Approximate values: calculated results with some random noise added.

Density functional theory with approximate HSE puts the ε(0/2-) − Ev for the (H_i–H_i) defect complex in 4H-silicon carbide at 2.48 eV.
The ε(-/2-) − Ev that approximate r²SCAN assigns to the (Va_Al–Te_As) defect complex in aluminum arsenide is 1.10 eV.
Here the ε(0/-) − Ev for the (N_i–N_i) defect complex in aluminum nitride is given by approximate r²SCAN as about 2.85 eV.
Density functional theory with approximate HSE puts the ε(+/0) − Ev for the (Mg_Si–Al_Si) defect complex in 4H-silicon carbide (remark: at or just beyond a band edge in HSE06) at 0.41 eV.
Estimated ε(+/0) − Ev for a Ba_Zr center in monoclinic zirconia (P21/c) (remark: the host may rearrange around Ba_Zr(+1); a lower state of Ba_Zr(+1) may be missing; the host may rearrange around Ba_Zr(0)) (approximate r²SCAN): 1.06 eV.
The approximate HSE result for the ε(+/0) − Ev of Si on Hf's site in HfO2 (Pca21) is 1.11 eV.
The ε(-/2-) − Ev for the (Va_Al–Ge_Al) defect complex in aluminum nitride, according to approximate HSE, is 2.60 eV.
The table lists the approximate PBE0 ε(-/2-) − Ev for the (Va_O–F_O) defect complex in baddeleyite-type hafnium oxide as 6.19 eV.
If you need the ε(+/0) − Ev for the (O_i–O_i) defect complex in C-type yttrium oxide, approximate HSE gives 1.43 eV.
The entry for the (Va_O–Va_Hf) defect complex in polar orthorhombic hafnium oxide (Pca21) records the approximate PBE0 ε(2-/3-) − Ev as about 5.6 eV.
